Learned estimates of DFT results for possibly hypothetical materials (not first-principles results).

ML-r²SCAN with hybrid band edges run on a-Ho0.6B0.4O1.5 in contact with GaN (remark: a learned potential made the glass; this method failed a lab check; 4f levels left out) finished: conduction band offset of Ho0.6B0.4O1.5 with respect to GaN = 2.5 eV
ML-r²SCAN with hybrid band edges run on amorphous Al0.9Sn0.1O1.55 on InGaAs2 (remark: a learned potential made the glass; this method failed a lab check) finished: conduction band offset of Al0.9Sn0.1O1.55 with respect to InGaAs2 = 2.1 eV
ML-r²SCAN with hybrid band edges run on a-Ti2Bi2O7 in contact with GaN (remark: a learned potential made the glass; this method failed a lab check) finished: conduction band offset of Ti2Bi2O7 with respect to GaN = 0.6 eV
ML-r²SCAN with hybrid band edges run on a-P2O5 in contact with InGaAs2 (remark: a learned potential made the glass; this method failed a lab check) finished: conduction band offset of P2O5 with respect to InGaAs2 = 4.8 eV